Surrogate-model predictions for materials that may not exist

Calculations on a-ZrO2–Ta2O5–Nb2O5 (62.1 mol% ZrO2, 24.1 mol% Ta2O5, 13.8 mol% Nb2O5) with ML-r2SCAN+rVV10 (remark: a learned potential made the glass) yield a density of 6.15 g/cm3.

Calculations on AlAs0.75P0.25/In0.125Ga0.875As on GaP(001) with ML-HSE06 + SOC (remark: this method failed a lab check) yield a CBM of In0.125Ga0.875As relative to AlAs0.75P0.25 of 0.30 eV.

Calculations on a PdTe2 (0001)/GaGeTe (0001) Schottky contact with ML-r2SCAN+rVV10 with HSE06 band edges (remark: this method failed a lab check) yield an electron injection barrier of 0.69 eV.

Calculations on a substitutional Al impurity at the Si site (Al_Si) in silicon nitride (P63/m, hexagonal) with ML-PBE0 (remark: further charges may be stable) yield an acceptor ionization energy (0/−) of 0.81 eV.

With ML-r2SCAN meta-GGA, we obtain for a-Ge29As37Se34 (at.%) (remark: a learned potential made the glass) a static dielectric constant of 14.6.

With ML-r2SCAN+rVV10 with HSE06 band edges, we obtain for P63/mcm Sc5Si3(0001) on C2/m Gd3BiO3(001) (remark: this method failed a lab check; 4f levels left out) an electron injection barrier of 0.80 eV.

Calculations on Cu9Au2Bi (P4/mmm, tetragonal) with ML-r2SCAN meta-GGA yield a plasma energy of 5.96 eV.

With ML-r2SCAN meta-GGA, we obtain for a-SiO2–Y2O3–TiO2 (71 mol% SiO2, 18.3 mol% Y2O3, 10.7 mol% TiO2) (remark: a learned potential made the glass) an estimated band gap Eg including band-tail states of 3.48 eV.

Calculations on AlHf4C5 (P3m1, trigonal) with ML-r2SCAN meta-GGA yield an unscreened plasma frequency ωp from the r²SCAN functional of 3.50 eV.

With an ML model of a dielectric-dependent hybrid + SOC, we obtain for Ag0.5Na0.5TaO3/PbHf0.5Ti0.5O3 on KTa0.5Sb0.5O3(001) (remark: this method failed a lab check) a VBM of Ag0.5Na0.5TaO3 relative to PbHf0.5Ti0.5O3 of -0.65 eV.

Calculations on Sb3Pd deposited on SiO2 with ML-r2SCAN meta-GGA (remark: a learned potential made the glass) yield a work of separation with slabs frozen at the interface geometry of 0.04 J/m2.

Calculations on a (110) slab of Ra5Sb4P4 (C2/m, monoclinic) (from the bulk band edges) with ML-r2SCAN meta-GGA yield an ionization energy of 3.49 eV.

With ML-r2SCAN meta-GGA, we obtain for a (011) slab of Nb2B2Bi (Pmmn, orthorhombic) a work function φ of 4.19 eV.

With ML-r2SCAN meta-GGA, we obtain for HgGeSe2 (Cmc21, orthorhombic) a r2SCAN electronic dielectric constant of 10.8.

With ML-r2SCAN meta-GGA, we obtain for RbSc(SO4)2 (P-3m1, trigonal) an effective hole mass of 5.2 m_0.

Calculations on Zn migration by the vacancy mechanism in ZnSnP2 (I-42d) (charge: 2, path: the easiest) with ML-r2SCAN on a learned potential's paths yield an activation barrier for hopping of 1.82 eV.

With ML-r2SCAN+D3, we obtain for a-Si6As57S37 (at.%) (remark: a learned potential made the glass) an estimated band gap excluding tail states of 1.72 eV.

Calculations on Tb2Sc2Sn3O12 (P1, triclinic) with ML-r2SCAN meta-GGA yield a compression modulus of 185 GPa.

With ML-r2SCAN+U, we obtain for a neutral O vacancy in MgPdBi2O6 (C2/c) (O-rich) a ΔEf of 1.76 eV.

Calculations on a (001) slab of La2Ru2Zn (C2/c, monoclinic) with ML-r2SCAN meta-GGA yield a γ_surf of 1.08 J/m2.

Calculations on VTcGeSO9 (P21/c) with ML-DD-RSH-CAM with spin-orbit coupling yield an estimated Eg of 3.59 eV.

Calculations on Ti6SiSn2Te2S4 (R-3m, rhombohedral) with ML-r2SCAN meta-GGA yield a compression modulus of 53 GPa.

With ML-r2SCAN meta-GGA, we obtain for ZnGa2TiN4 (P3m1, trigonal) a r2SCAN electronic dielectric constant of 7.62.

With ML-r2SCAN+rVV10, we obtain for I4/mmm Sr2ZnN2(110) on Fm-3m TiC(100) (remark: this method failed a lab check) a work of separation of 1.34 J/m2.

Calculations on MgSnP2 (I-42d, tetragonal) (temperature: 300) with ML-r2SCAN+rVV10 yield an average lattice thermal conductivity κL at 300 K without isotope scattering (Boltzmann transport equation, r2SCAN) of 20.9 W/(m K).

Calculations on the Si (111)–Y5Sn3 interface with ML-r2SCAN meta-GGA yield an interfacial energy of 0.24 J/m2.

With ML-r2SCAN+rVV10, we obtain for a-Ge43As21Se36 (at.%) (remark: a learned potential made the glass) an E of 34.6 GPa.

Calculations on ordered LiBeAs0.5P0.5 (P4/nmm, tetragonal) with ML-r2SCAN meta-GGA (remark: without LO-TO splitting) yield an ω_max(Γ) of 583 1/cm.

Calculations on the a-SiO2/a-HfO2 interface with Th–Mg oxide interlayer (cation ratio 75:25) with ML-r2SCAN meta-GGA (remark: a learned potential made the glass; this method failed a lab check; the HfO2 is largely crystalline) yield a ΔVT of -0.387 V.

With ML-r2SCAN+rVV10, we obtain for monolayer SnS on TiTe2 an unrelaxed interfacial cleavage energy of 0.33 J/m2.

Calculations on amorphous Ge12Se69S19 with ML-HSE06 hybrid DFT (remark: a learned potential made the glass) yield an estimated band gap excluding tail states of 2.45 eV.

With ML-r2SCAN+rVV10, we obtain for CaPt2Bi2 (P21/m, monoclinic) an estimated Eg of 0.00 eV.